Compound & Symmetry & Method & Result \\
\hline
N2H2O4 & Pbca & ML-r2SCAN+rVV10 & mean electron mass 6.2 electron masses \\
Ag6Al2CaGa6Sc8 & No. 65 & ML-r2SCAN & predicted band gap 0.00 eV \\